Surrogate-model predictions (not calculations).

crystal; method; remark; result
Y0.5La0.5LuO3/KSb0.25Nb0.75O3 grown on KTaO3(001); an ML model of a dielectric-dependent hybrid + SOC; this method failed a lab check; CBM of KNb0.75Sb0.25O3 relative to La0.5Y0.5LuO3 -3.8 eV
KTa0.75Nb0.25O3/PbTiO3 on KNbO3(001); an ML model of a dielectric-dependent hybrid + SOC; this method failed a lab check; CBM of PbTiO3 relative to KTa0.75Nb0.25O3 0.1 eV
PbTiO3/AgSb0.75Ta0.25O3 grown on SrTiO3(001); an ML model of a dielectric-dependent hybrid + SOC; this method failed a lab check; CBM of AgTa0.25Sb0.75O3 relative to PbTiO3 -0.9 eV
PbTiO3/LaInO3 grown on GdScO3(001); an ML model of a dielectric-dependent hybrid + SOC; this method failed a lab check; CBM of LaInO3 relative to PbTiO3 1.7 eV
KTaO3/NaSbO3 grown on SrTiO3(001); an ML model of a dielectric-dependent hybrid + SOC; this method failed a lab check; CBM of NaSbO3 relative to KTaO3 -1.0 eV
Na0.5K0.5NbO3/SrSn0.25Hf0.75O3 grown on SrSnO3(001); an ML model of a dielectric-dependent hybrid + SOC; this method failed a lab check; CBM of SrHf0.75Sn0.25O3 relative to K0.5Na0.5NbO3 3.2 eV
La0.5Y0.5ScO3/K0.5Na0.5TaO3 on LaAlO3(001); an ML model of a dielectric-dependent hybrid + SOC; this method failed a lab check; CBM of K0.5Na0.5TaO3 relative to La0.5Y0.5ScO3 -2.5 eV
β-Al0.5Ga1.5O3/β-Al0.75In0.25GaO3 on β-Al0.25In0.25Ga1.5O3(−201); an ML model of a dielectric-dependent hybrid + SOC; this method failed a lab check; CBM of β-Al0.75In0.25GaO3 relative to β-Al0.5Ga1.5O3 0.2 eV
NaTaO3/KNb0.25Ta0.75O3 grown on NaTaO3(001); an ML model of a dielectric-dependent hybrid + SOC; this method failed a lab check; CBM of KTa0.75Nb0.25O3 relative to NaTaO3 -0.7 eV
PbSnO3/Ba0.5Sr0.5Zr0.75Hf0.25O3 grown on LaInO3(001); an ML model of a dielectric-dependent hybrid + SOC; this method failed a lab check; CBM of Ba0.5Sr0.5Zr0.75Hf0.25O3 relative to PbSnO3 1.8 eV
SrZrO3/NaSbO3 grown on PrScO3(001); an ML model of a dielectric-dependent hybrid + SOC; this method failed a lab check; CBM of NaSbO3 relative to SrZrO3 -3.2 eV
K0.5Ag0.5NbO3/SrZr0.25Ti0.75O3 on PrScO3(001); an ML model of a dielectric-dependent hybrid + SOC; this method failed a lab check; CBM of SrZr0.25Ti0.75O3 relative to K0.5Ag0.5NbO3 0.6 eV
SrTi0.5Hf0.5O3/Ba0.5Sr0.5Hf0.75Ti0.25O3 grown on LaScO3(001); an ML model of a dielectric-dependent hybrid + SOC; this method failed a lab check; CBM of Ba0.5Sr0.5Hf0.75Ti0.25O3 relative to SrHf0.5Ti0.5O3 -0.1 eV
LaScO3/KTaO3 grown on SrZrO3(001); an ML model of a dielectric-dependent hybrid + SOC; this method failed a lab check; CBM of KTaO3 relative to LaScO3 -2.4 eV
BaHf0.25Sn0.75O3/La0.5Bi0.5YO3 on Ba0.5Sr0.5HfO3(001); an ML model of a dielectric-dependent hybrid + SOC; this method failed a lab check; CBM of La0.5Bi0.5YO3 relative to BaHf0.25Sn0.75O3 1.2 eV
K0.5Na0.5TaO3/La0.5Y0.5ScO3 on SrGeO3(001); an ML model of a dielectric-dependent hybrid + SOC; this method failed a lab check; CBM of La0.5Y0.5ScO3 relative to K0.5Na0.5TaO3 2.6 eV